Estimates from a network trained on simulations for real and hypothetical materials (not first-principles results).

CsBi2HO3 (Immm, #71) by ML-r2SCAN meta-GGA -> optical permittivity ε_opt 4.94
Be2CdZnTe4 (Pmn2_1, #31) by ML-r2SCAN meta-GGA -> ε_elec from r2SCAN 7.29